Machine-learning estimates, not calculations

Q: What does ML-r2SCAN+rVV10 give for hafnium(0001) grown on hexagonal cadmium selenide (0001)A (remark: this method failed a lab check: work of separation)?
A: The interfacial work of separation is 2.56 J/m2.

Task: estimate the ML-r2SCAN+rVV10 result for platinum(111) grown on ThNiSn(100) (remark: this method failed a lab check: work of separation).
Answer: interfacial work of separation 3.6 J/m2

Task: estimate the ML-r2SCAN+rVV10 result for TiW(100) [bcc (100)] grown on tungsten disilicide (001).
Answer: interfacial work of separation 5.42 J/m2

Q: What does ML-r2SCAN+rVV10 give for Fm-3m Co2MnGe(110) on I4/mmm Tb2O2Te(103) (remark: this method failed a lab check: work of separation)?
A: The interfacial work of separation is 1.6 J/m2.